According to ML-r²SCAN, the Zn-Mg-Ir-Ga compound Zn₄MgIr₂Ga (R3̄m) has an absorptive part of the interband relative permittivity at 1.5 eV of 18.5.

According to ML-r²SCAN, Mg₃Al₄Ge₄ (magnesium aluminum germanide) (Immm) has an absorptive part of the interband relative permittivity at 1.5 eV of 22.4.

At the ML-r²SCAN level, the La-Ni-Al compound LaNiAl₆ (P4/mmm) shows an absorptive part of the interband relative permittivity at 1.5 eV of 25.9.

At the ML-r²SCAN level, the La-Al-Pd compound LaAl₂Pd₂ (I4/mmm) shows an absorptive part of the interband relative permittivity at 1.5 eV of 14.7.

According to ML-r²SCAN, HfRhAs (P21) has an absorptive part of the interband relative permittivity at 1.5 eV of 19.1.

At the ML-r²SCAN level, the Ca-La-Au compound Ca₃La₃Au₄ (Amm2) shows an absorptive part of the interband relative permittivity at 1.5 eV of 21.5.

At the ML-r²SCAN level, the Y-Au-Al compound Y₂Au₃Al₅ (Ibam) shows an absorptive part of the interband relative permittivity at 1.5 eV of 17.3.

At the ML-r²SCAN level, GaW2Rh3 (Pmmm) shows an absorptive part of the interband relative permittivity at 1.5 eV of 33.6.

At the ML-r²SCAN level, Y₅Zn₂Sb (yttrium zinc antimonide) (I4/mcm) shows an absorptive part of the interband relative permittivity at 1.5 eV of 20.6.

At the ML-r²SCAN level, the Hf-Ga-Rh compound Hf₃Ga₂₆Rh₉ (Cmmm) shows an absorptive part of the interband relative permittivity at 1.5 eV of 26.4.

According to ML-r²SCAN, the W-Ru-Ga compound W₂Ru₃Ga (P4/mmm) has an absorptive part of the interband relative permittivity at 1.5 eV of 27.7.

According to ML-r²SCAN, the Ti-Pd-Pb compound TiPd₄Pb₂ (I4/mcm) has an absorptive part of the interband relative permittivity at 1.5 eV of 34.5.

According to ML-r²SCAN, the Ca-Sr-Pd compound CaSr₂Pd₃ (P4/mmm) has an absorptive part of the interband relative permittivity at 1.5 eV of 20.5.

At the ML-r²SCAN level, Ge₂NbMo₃ (Cmmm) shows an absorptive part of the interband relative permittivity at 1.5 eV of 33.3.

According to ML-r²SCAN, the Cu-Ga compound Cu₃Ga₇ (C2/m) has an absorptive part of the interband relative permittivity at 1.5 eV of 42.6.

At the ML-r²SCAN level, Pd4Ge (P-421c) shows an absorptive part of the interband relative permittivity at 1.5 eV of 25.2.

According to ML-r²SCAN, Zr4AsP2N (P-3m1) has an absorptive part of the interband relative permittivity at 1.5 eV of 24.6.

According to ML-r²SCAN, the Hf-Pd-Sn compound Hf₄Pd₃Sn (Pmm2) has an absorptive part of the interband relative permittivity at 1.5 eV of 24.3.

According to ML-r²SCAN, the Ga-Sc-In compound GaSc₃In (P2₁/m) has an absorptive part of the interband relative permittivity at 1.5 eV of 24.7.

According to ML-r²SCAN, Cr3C2 (R-3c) has an absorptive part of the interband relative permittivity at 1.5 eV of 33.3.

According to ML-r²SCAN, the Sc-Ni-Ir-Sn compound Sc₃NiIr₂Sn₃ (P6̄2m) has an absorptive part of the interband relative permittivity at 1.5 eV of 27.2.

At the ML-r²SCAN level, Mn₃Rh₈Si₅ (manganese rhodium silicide) (Pm3̄m) shows an absorptive part of the interband relative permittivity at 1.5 eV of 19.4.

According to ML-r²SCAN, the La-Mg-Ru compound La₃MgRu₈ (R3m) has an absorptive part of the interband relative permittivity at 1.5 eV of 48.4.

At the ML-r²SCAN level, V₂PO (R3̄m) shows an absorptive part of the interband relative permittivity at 1.5 eV of 23.1.